Surrogate-model predictions (not calculations)

Task: estimate the ML-r²SCAN result for Li₂GeAl (F-43m, No. 216).
Answer: plasma frequency 6.1 eV

Q: What does ML-r²SCAN give for La2CaZr (Cm)?
A: The plasma frequency is 2.3 eV.